Machine-learning estimates, not calculations

C on O's site next to Cu on Hf's site in monoclinic HfO2 (space group P21/c) was studied in ML-predicted HSE06 (remark: shallow levels aren't counted), where its transition level above valence band (+4/+3) equals 1.63 eV.
Within estimated HSE06, interstitial aluminum complexed with an iron-on-aluminum substitution (Al_{i}–Fe_{Al}) in wurtzite AlN is found to have a binding energy (positive if they attract) (Fe_Al(0) + Al_i(+2) → Fe_Al–Al_i(+2)) of 2.81 eV.